Properties predicted by machine learning for possibly hypothetical materials:

[ML-r2SCAN+rVV10] Ge1 Li2 S2 Se1 (Cmc21, orthorhombic), T = 300 K: percentage contribution of tunneling to thermal conductivity = 2